Approximate values from a learned model for possibly hypothetical materials

ML-r²SCAN, quasi-harmonic to first order predicts that Ca₄Y₈Zn₄In₂Sn (Cm) has an average linear CTE at 300 K (r2SCAN) of 13.3 ×10⁻⁶ K⁻¹.
ML-r2SCAN gives Sb₁₂TiO₂₀ (I23) an average linear thermal expansion coefficient at 300 K of 17.1 ×10⁻⁶ K⁻¹.
ML-r²SCAN, quasi-harmonic to first order gives CdBiO₃ (P2₁/c) an average linear CTE at 300 K (r2SCAN) of 8.6 ×10⁻⁶ K⁻¹.
ML-r2SCAN predicts that B₄S (Cm) has an average linear thermal expansion coefficient at 300 K of 3.5 ×10⁻⁶ K⁻¹.
ML-r2SCAN predicts that MgHf₂O₅ (Cmcm) has an average linear thermal expansion coefficient at 300 K of 5.1 ×10⁻⁶ K⁻¹.
ML-r²SCAN+rVV10 predicts that Si₂GeS₄ (P3̄m1) has an average linear thermal expansion coefficient at 300 K of 13.1 ×10⁻⁶ K⁻¹.
ML-r²SCAN, quasi-harmonic to first order gives Li₅Nb₆Ir₂N₃ (Cmcm) an average linear CTE at 300 K (r2SCAN) of 9.5 ×10⁻⁶ K⁻¹.
ML-r²SCAN, quasi-harmonic to first order gives AcYGa₂Sn₃ (Cm) an average linear CTE at 300 K (r2SCAN) of 14.5 ×10⁻⁶ K⁻¹.
ML-r²SCAN, quasi-harmonic to first order gives Gd₅Mo₂O₁₂ (C2/m) an average linear CTE at 300 K (r2SCAN) of 7.0 ×10⁻⁶ K⁻¹.
ML-r²SCAN, quasi-harmonic to first order predicts that LiAlSi (F4̄3m) has an average linear CTE at 300 K (r2SCAN) of 12.3 ×10⁻⁶ K⁻¹.
ML-r²SCAN, quasi-harmonic to first order gives TiIrPdAl (F4̄3m) an average linear CTE at 300 K (r2SCAN) of 9.4 ×10⁻⁶ K⁻¹.
ML-r²SCAN+rVV10, quasi-harmonic to first order gives K₅Na₅Cu₅Sb₂P₃ (P3) an average linear CTE at 300 K (r2SCAN) of 25.7 ×10⁻⁶ K⁻¹.
ML-r²SCAN+rVV10, quasi-harmonic to first order gives K6ZnRh5 (Pmmn) an average linear CTE at 300 K (r2SCAN) of 22.5 ×10⁻⁶ K⁻¹.
ML-r2SCAN predicts that NaTi₂(PO₄)₃ (R3̄c) has an average linear thermal expansion coefficient at 300 K of 3.4 ×10⁻⁶ K⁻¹.
ML-r²SCAN, quasi-harmonic to first order gives Th₃VN₆ (Cmc2₁) an average linear CTE at 300 K (r2SCAN) of 7.2 ×10⁻⁶ K⁻¹.
ML-r2SCAN predicts that C₇H₇ClO₂S (P2₁/c) has an average linear thermal expansion coefficient at 300 K of 23.9 ×10⁻⁶ K⁻¹.
ML-r2SCAN gives SrPd₂Sb₂ (I4/mmm) an average linear thermal expansion coefficient at 300 K of 17.3 ×10⁻⁶ K⁻¹.
ML-r²SCAN+rVV10, quasi-harmonic to first order gives Nb₃Se₄S₂ (C2/m) an average linear CTE at 300 K (r2SCAN) of 15.2 ×10⁻⁶ K⁻¹.
ML-r2SCAN predicts that CoRh2S4 (Fd-3m) has an average linear thermal expansion coefficient at 300 K of 6.8 ×10⁻⁶ K⁻¹.
ML-r²SCAN, quasi-harmonic to first order predicts that Mg₄RuZn₂ (R3̄m) has an average linear CTE at 300 K (r2SCAN) of 17.4 ×10⁻⁶ K⁻¹.
ML-r²SCAN, quasi-harmonic to first order predicts that NdFeSi₂ (Cmcm) has an average linear CTE at 300 K (r2SCAN) of 10.1 ×10⁻⁶ K⁻¹.
ML-r²SCAN, quasi-harmonic to first order gives Mg₄NiGe (Cmce) an average linear CTE at 300 K (r2SCAN) of 17.6 ×10⁻⁶ K⁻¹.
ML-r²SCAN, quasi-harmonic to first order gives NaGaN₄ (P4̄2₁m) an average linear CTE at 300 K (r2SCAN) of 23.5 ×10⁻⁶ K⁻¹.
ML-r²SCAN, quasi-harmonic to first order predicts that ZrCu₃ (Pmmn) has an average linear CTE at 300 K (r2SCAN) of 12.8 ×10⁻⁶ K⁻¹.
ML-r²SCAN, quasi-harmonic to first order gives TiV2B6 (Cmmm) an average linear CTE at 300 K (r2SCAN) of 5.6 ×10⁻⁶ K⁻¹.
ML-r²SCAN+rVV10, quasi-harmonic to first order gives Th3SbAs3 (P213) an average linear CTE at 300 K (r2SCAN) of 8.9 ×10⁻⁶ K⁻¹.
ML-r²SCAN, quasi-harmonic to first order gives Zr5In25Ir2Rh3 (P2/m) an average linear CTE at 300 K (r2SCAN) of 12.3 ×10⁻⁶ K⁻¹.
ML-r²SCAN, quasi-harmonic to first order predicts that CaRuGaPt₂ (I4̄m2) has an average linear CTE at 300 K (r2SCAN) of 10.0 ×10⁻⁶ K⁻¹.
ML-r2SCAN predicts that CdZn₃Sc₂ (P6₄22) has an average linear thermal expansion coefficient at 300 K of 15.6 ×10⁻⁶ K⁻¹.
ML-r²SCAN, quasi-harmonic to first order predicts that NpGe₃₄Se₇ (P6₃mc) has an average linear CTE at 300 K (r2SCAN) of 7.8 ×10⁻⁶ K⁻¹.
ML-r²SCAN+rVV10, quasi-harmonic to first order predicts that Bi₂O(GeO₃)(GeO₄) (C2/c) has an average linear CTE at 300 K (r2SCAN) of 8.3 ×10⁻⁶ K⁻¹.
ML-r²SCAN, quasi-harmonic to first order gives Ca4Bi3 (I-43d) an average linear CTE at 300 K (r2SCAN) of 18.0 ×10⁻⁶ K⁻¹.